A fitted model's guesses for known or invented materials (not simulated directly)

* Hg0.25Cd0.5625Mg0.1875S/Ge on Ge(110): ML-HSE06 + SOC (remark: this method failed a lab check) band offset CBM(Ge) − CBM(Hg0.25Cd0.5625Mg0.1875S) 0.52 eV
* CSiS4 (I-4, tetragonal): ML-r²SCAN mean κ_lat at 300 K with no phonon–isotope scattering (r2SCAN phonon BTE) 12.2 W/(m·K)
* Sn5Ga3F19 (I4cm, tetragonal): ML-r²SCAN m_h 6.8 mₑ
* ScAl3N4 (010) (Cm) [wurtzite (11-20)] covered by zirconium disilicide (010) (Cmcm): ML-r2SCAN+rVV10 (remark: this method failed a lab check) interface separation energy 2.41 J/m2
* RuNb24Mo10Ge4 (P4/mmm): ML-r2SCAN+rVV10 bulk modulus B 208 GPa
* ordered Mg0.5Zn0.5Be2N2(001) surface (C2/m, monoclinic): ML-r²SCAN surface energy γ 1.06 J/m2
* Ta3ScN6 (R3, rhombohedral): ML-r²SCAN heat of formation -1.40 eV/atom
* monolayer PtSe2 on Sb(0001): ML-r2SCAN+rVV10 with HSE06 band edges (remark: this method failed a lab check) n-type Schottky barrier 0.41 eV